Estimates for ideal, clean interfaces

Calculations on the NiSb2 (010)/AgAuF4 (110) interface with surrogate r²SCAN+rVV10 (remark: this method failed a lab check: work of separation) yield a work of interfacial separation of 0.94 J m-2.